Crystal	Symmetry	Functional	Estimated rate of change of the minimum vertical gap with the natural logarithm of volume [eV]
Mn2Ga18TeSe25	Pnnm	ML-r2SCAN	0.06
potassium aluminum telluride KAlTe2	Pm, monoclinic	ML-r2SCAN+rVV10	0.44
Mg2TiSiN4	Pmn21, orthorhombic	ML-r2SCAN	-2.27
magnesium indium chromium sulfide Mg2InCr3S8	Ibam, orthorhombic	ML-r2SCAN	-0.24
strontium tungsten oxide Sr11W4O24	I41/a, tetragonal	ML-r2SCAN	0.45
In2GaAg3Se3S3	P2221, orthorhombic	ML-r2SCAN	-1.44
ordered MgS0.25Se0.75	R3m, rhombohedral	ML-r2SCAN+rVV10	-4.39
AuVO2	P63/mmc	ML-r2SCAN	0.71
barium scandium fluoride Ba3ScF9	Pnma, orthorhombic	ML-r2SCAN	-1.17
strontium calcium hafnium arsenide Sr2Ca2HfAs4	P42/nmc, tetragonal	ML-r2SCAN+rVV10	1.98
Ag2BeSiS4	I-4, tetragonal	ML-r2SCAN+rVV10	-3.52
Co3P6O20	C2221	ML-r2SCAN+U	-0.48
plumbic bromide	P21/c, monoclinic	ML-r2SCAN+rVV10	1.99
potassium lanthanum chloride K3La2Cl9	R-3c, rhombohedral	ML-r2SCAN+rVV10	0.04
Sr2In2Se3O12	P-1, triclinic	ML-r2SCAN	-2.51
PbBiOF3	P4/nmm, tetragonal	ML-r2SCAN	0.28